Hi all, just a reminder that the ML-estimated α_L of Nb0.8Ti0.2H1.5 (#225) is 9.1 10⁻⁶/K.
Short answer: ML-estimated coefficient of linear thermal expansion of Hf2AsS is 10 ppm/K.